1. Ta3BeZn2N7 (P4122, tetragonal): ML-r2SCAN meta-GGA estimated lowest direct bandgap including spin-orbit interaction 1.4 eV